Learned estimates of DFT results for possibly hypothetical materials (not simulated directly).

monoclinic Mn1 O3 Si1 (P2$_1$/c) was studied in ML-r2SCAN+U, where its direction-averaged coefficient of linear thermal expansion (CLTE) at room temperature equals 9.2 ppm/°C.